Machine-learning estimates, not calculations

Task: estimate the surrogate HSE06 result for a pair made of silicon-site sodium and silicon-site zinc in quartz (SiO$_2$) (P3$_2$21, trigonal).
Answer: association energy for Na$_{Si}^{•}$ + Zn$_{Si}^{×}$ ⇌ (Na$_{Si}$–Zn$_{Si}$)$^{•}$ (> 0 is attractive) 3.01 eV

Task: estimate the ML-estimated HSE06 result for Al on Ge's site next to Mg on Ge's site in α-quartz GeO2 (P3121).
Answer: association energy for Al$_{Ge}^{×}$ + Mg$_{Ge}^{••}$ ⇌ (Al$_{Ge}$–Mg$_{Ge}$)$^{••}$ (> 0 is attractive) 1.37 eV

Q: What does ML-predicted HSE06 give for a pair made of the chlorine interstitial and the lithium interstitial in cuprite (Cu$_2$O)?
A: The association energy for neutral defects (> 0 is attractive) is 1.79 eV.

Q: What does ML-HSE06 give for a pair made of boron-site carbon and boron-site magnesium in zinc-blende BN?
A: The association energy for neutral defects (> 0 is attractive) is 5.8 eV.

Task: estimate the ML-HSE06 result for a pair made of a substitutional scandium dopant and the nickel interstitial in cubic diamond (C).
Answer: association energy for Fermi level at the conduction band minimum (> 0 is attractive) 0.6 eV

Q: What does surrogate HSE06 give for a pair made of gallium-site aluminum and arsenic-site sulfur in As1 Ga1?
A: The association energy for neutral defects (> 0 is attractive) is 0.07 eV.

Task: estimate the ML-estimated HSE06 result for La on Ga's site next to Li on Ga's site in wurtzite GaN (P63mc).
Answer: association energy for neutral defects (> 0 is attractive) 0.93 eV

Q: What does ML-HSE06 give for a pair made of a substitutional zinc dopant and the vanadium interstitial in Si?
A: The association energy for Fermi level at the conduction band minimum (> 0 is attractive) is 1.27 eV.

Task: estimate the estimated HSE06 result for a pair made of a substitutional carbon dopant and the nickel interstitial in Ge.
Answer: association energy for Fermi level in the middle of the gap (> 0 is attractive) 0.21 eV

Task: estimate the estimated HSE06 result for a pair made of silicon-site bismuth and carbon-site sulfur in 3C-SiC.
Answer: association energy for Bi$_{Si}^{•}$ + S$_{C}^{••}$ + 2 e⁻ ⇌ (Bi$_{Si}$–S$_{C}$)$^{•}$ (> 0 is attractive) -0.44 eV

Q: What does ML-estimated HSE06 give for Ge on In's site next to a vacancy of In in zinc-blende InP (F-43m)?
A: The association energy for Ge$_{In}^{•}$ + V$_{In}$′′′ ⇌ (Ge$_{In}$–V$_{In}$)′′ (> 0 is attractive) is 0.94 eV.

Task: estimate the estimated HSE06 result for a pair made of magnesium-site barium and the nitrogen interstitial in Mg1 O1.
Answer: association energy for neutral defects (> 0 is attractive) 0.21 eV

Q: What does ML-predicted HSE06 give for a pair made of lanthanum-site cadmium and the hydrogen interstitial in hexagonal La$_2$O$_3$?
A: The association energy for Cd$_{La}$′′′ + H$_{i}$′ ⇌ (Cd$_{La}$–H$_{i}$)′′′′ (> 0 is attractive) is -0.08 eV.

Q: What does surrogate HSE06 give for a pair made of hafnium-site indium and hafnium-site zirconium in Hf1 O2 (Pca2$_1$, orthorhombic)?
A: The association energy for Fermi level in the middle of the gap (> 0 is attractive) is 0.01 eV.

Q: What does ML-predicted HSE06 give for a pair made of hafnium-site aluminum and hafnium-site zinc in ordered Hf$_{0.5}$Zr$_{0.5}$O$_2$ (Pc, monoclinic) (ordered alloy structure)?
A: The association energy for neutral defects (> 0 is attractive) is 1.21 eV.

Task: estimate the estimated HSE06 result for a pair made of a missing arsenic atom and the hydrogen interstitial in Al1 As1.
Answer: association energy for V$_{As}^{×}$ + H$_{i}$′ ⇌ (V$_{As}$–H$_{i}$)′ (> 0 is attractive) 1.53 eV